Surrogate-model predictions

Crystal	Method	Remark	Result
ScB₂(10-11) with a Zr₂Ni(110) overlayer	ML-estimated r²SCAN+rVV10	-	work of interfacial separation 3.59 J m-2
BAs(110) with a NbGe₂(0001) overlayer	ML-estimated r²SCAN+rVV10	this method failed a lab check: work of separation	work of interfacial separation 1.89 J m-2
Pd₂B(010) with a ScGe(111) overlayer	ML-estimated r²SCAN+rVV10	-	work of interfacial separation 2.37 J m-2
HfN(100) with a VNi₃(101) overlayer	ML-estimated r²SCAN+rVV10	-	work of interfacial separation 3.58 J m-2
TiAl(101) with a TaTe₄(100) overlayer	ML-estimated r²SCAN+rVV10	-	work of interfacial separation 1.25 J m-2
P63/mmc MoS2(0001) on P21/m ZrSe3(001)	ML-estimated r²SCAN+rVV10	-	work of interfacial separation 0.32 J m-2
Th₂N₂Te(101) with a Ti₄O₅(100) overlayer	ML-estimated r²SCAN+rVV10	this method failed a lab check: work of separation	work of interfacial separation 2.05 J m-2
Sr(0001) with a NbIr(101) overlayer	ML-estimated r²SCAN+rVV10	-	work of interfacial separation 2.14 J m-2
F-43m BeTe(100) on F-43m BN(100)	ML-estimated r²SCAN+rVV10	-	work of interfacial separation 1.83 J m-2
Rb₂PtS₂(011) with a hexagonal ZnS(10-10) [4H polytype] overlayer	ML-estimated r²SCAN+rVV10	-	work of interfacial separation 0.63 J m-2
Ce(001)–Li-terminated γ-LiAlO2-structured LiAlO₂(101) interface	ML-estimated r²SCAN+rVV10	this method failed a lab check: a work of adhesion's change between two substrates	work of separation (WoS) 1.05 J m-2
ScS(100) with a SrMg(100) overlayer	ML-estimated r²SCAN+rVV10	-	work of interfacial separation 0.86 J m-2